Rough figures, taken from calculations and perturbed at random.

For the Sn-on-Si substitution with 1 Ti, 2 Ge and 2 Si neighbours at the a-Ti₀.₅₀(Si,Ge)0.50-on-Si₀.₅Ge₀.₅ contact (layer 1, site 1, sample 9), approximate r2SCAN (Ansatz, on VASP's structure, k points: 4, spin orbit: False) gives the ΦBn shift as -0.11 eV.
The table lists the approximate DFT (r2SCAN) Gibbs energy of GB segregation for Co alloyed with Re (T = 450 K) as -0.09 eV.
With approximate DFT (r2SCAN), the maximum E_saddle among steps that move the dopant for Mg migration by the vacancy mechanism in Ta (Im-3m, bcc, on Ta's site, paired with a vacancy of Ta) is about 0.40 eV.
If you need the trap level Et − Ev (+1/+2) for Sr on Hf's site next to interstitial Cu in monoclinic HfO2 (P21/c), approximate PBE0 gives about 1.01 eV.
Note on Ge incorporated on Al or In sites at the In₀.₅Al₀.₅As/InP(001) heterojunction interface (impurity sheet density 1.43×10¹⁴ cm⁻²): interfacial segregation energy relative to bulk In₀.₅Al₀.₅As with approximate hybrid DFT (HSE06) is 0.04 eV.
Our approximate DFT (r2SCAN) estimate of the E(Ge site, 2nd atomic layer of Ge) − E(main interface site) for substitutional Te on the Ge site at the GaAs/Ge(110) interface (impurity sheet density 1.46×10¹⁴ cm⁻²) is about 0.20 eV.
Q: What is the approximate HSE06 + SOC conduction band offset ΔEc (positive if lower in the first layer) for the SiGe (62.5% Ge)–Si heterointerface, (110) orientation, at the in-plane lattice constant of Si? A: -0.24 eV.
The approximate dielectric-dependent hybrid + SOC prediction for the valence band offset ΔEv (positive if lower in the second layer) of the β-Al₁.₂₅In₀.₂₅Ga₀.₅O₃–β-(Al₀.₇₅Ga₀.₂₅)₂O₃ heterointerface, (2̄01) orientation, at the in-plane lattice constant of β-Al₁.₅Ga₀.₅O₃ (remark: this method failed a lab check: barrier for holes) is 0.2 eV.
In this work, the energy on the substitutional site in the interior of Si relative to the main interface site for Sn substituting for Ge or Si at the Ge/Si(001) heterointerface (impurity sheet density 1.69×10¹⁴ cm⁻²) at the approximate DFT (r2SCAN) level is 0.04 eV.
Evaluating the Gibbs energy of GB segregation for Al alloyed with Ca (T = 550 K) with approximate DFT (r2SCAN) gives about -1.2 eV.
Q: What is the approximate r2SCAN+rVV10 with HSE06 band edges φBp for Ca₃AsN(100) (Pnma) with a Pt₂Si(112) (I4/mmm) overlayer (remark: this method failed a lab check: a barrier's change between two metals on one substrate)? A: about 0.10 eV.
If approximate r2SCAN+rVV10 with HSE06 band edges is used for Im-3m Cr(100) on P21/m ZrSe3(001) (remark: this method failed a lab check: a barrier's change between two metals on one substrate), the resulting φBp is about 0.20 eV.
Q: What is the approximate DFT (r2SCAN) E_rel (lowest found at r = 3.74 Å, q = -1, zero at the nearest pair) for Ca on Ga's site next to P on N's site in wurtzite GaN (P63mc) (remark: Ca_Ga–P_N can rearrange into a lower defect)? A: -0.55 eV.
Applied to Si in place of Al or Ga at the interface of Al0.25Ga0.75N on GaN(0001) (2.85×10¹⁴ per cm²), approximate DFT (r2SCAN) gives the interfacial segregation energy relative to bulk GaN as about 0.09 eV.
Method: approximate hybrid DFT (HSE06); property: trap level Et − Ev (-4/-2); structure: a pair made of an yttrium vacancy and a fluorine substitutional on oxygen (V_Y–F_O) in cubic yttrium sesquioxide (Ia3̄, #206) (remark: at or just beyond a band edge in HSE06); value: 5.63 eV.
